Rough figures, taken from calculations and perturbed at random.

At the approximate HSE06 hybrid DFT level, the migration energy (E_m) parallel to [0 0 1] for fluorine interstitial migration in α-quartz germanium dioxide (charge state -1) is about 0.11 eV.
The approximate r2SCAN meta-GGA result for the 3D migration energy barrier E_m of Mn migration by the interstitial mechanism in TiO2 (I41/amd, anatase, charge +3, unpaired electrons: 4) is 0.53 eV.
If approximate HSE06 hybrid DFT is used for copper interstitial migration in tetragonal strontium titanate (charge state +1), the resulting 3D migration energy barrier E_m is about 1.2 eV.
With the approximate HSE06 hybrid DFT functional, the migration energy (E_m) parallel to [0 0 1] for Mn migration by the interstitial mechanism in HfSiO4 (I41/amd, zircon-type, charge 0, unpaired electrons: 3) works out to 0.15 eV.
[approximate HSE06 hybrid DFT] The 3D migration energy barrier E_m for zinc-vacancy-assisted migration of zinc-site cadmium in zinc oxide (charge state -2) is about 1.01 eV.
The approximate HSE06 hybrid DFT number for the 3D migration energy barrier E_m of Au migration by the interstitial mechanism in SrTiO3 (I4/mcm, tetragonal, charge +1) is about 1.57 eV.
At the approximate r2SCAN meta-GGA level, the migration energy (E_m) parallel to [0 0 1] for Ag migration by the interstitial mechanism in HfO2 (Pca21, polar orthorhombic, charge 0, unpaired electrons: 1) is about 1.08 eV.
The approximate r2SCAN meta-GGA prediction for the 3D migration energy barrier E_m of iron interstitial migration in bixbyite indium oxide (charge state +3, unpaired electrons: 5) is 1.00 eV.
Turning to B migration by the interstitial mechanism in GaN (P63mc, wurtzite, charge +1), the approximate HSE06 hybrid DFT migration barrier within the (0 0 1) plane amounts to 1.51 eV.
Note on iron interstitial migration in bulk 2H-tungsten disulfide (charge state +1, unpaired electrons: 3): migration barrier within the (0 0 1) plane with approximate HSE06 hybrid DFT is 0.02 eV.
With approximate r2SCAN meta-GGA, the 3D migration energy barrier E_m for nitrogen interstitial migration in gallium phosphide (charge state -1) is about 1.8 eV.
For zinc-vacancy-assisted migration of zinc-site lithium in zinc selenide (charge state -3) (remark: The guest and the vacancy have formal charges of one sign, so they may repel, and be kept together only by the definition), the 3D migration energy barrier E_m expected from approximate r2SCAN meta-GGA is about 1.22 eV.
Within approximate r2SCAN meta-GGA, the 3D migration energy barrier E_m for zirconium-vacancy-assisted migration of zirconium-site tungsten in rock-salt zirconium nitride (remark: The lowest form has the vacancy as far from the guest as the definition allows, so they may repel, and be kept together only by the definition) comes to about 4.3 eV.
Checked the approximate HSE06 hybrid DFT migration barrier within the (0 0 1) plane for carbon-vacancy-assisted migration of carbon-site oxygen in 4H-silicon carbide (charge state +2) and got 4.1 eV.
The table lists the approximate r2SCAN meta-GGA migration energy (E_m) parallel to [1 2 -1] for nickel interstitial migration in rhombohedral lanthanum aluminate (charge state +2) (remark: At the highest saddle the closed shell isn't the lowest electronic state; If the spin changes on the way, to 2 unpaired electrons, the barrier in r2SCAN could be as low as 2.36 eV; If the spin changes on the way, to 2 unpaired electrons, the barrier in HSE06 could be as low as 2.08 eV) as 3.36 eV.
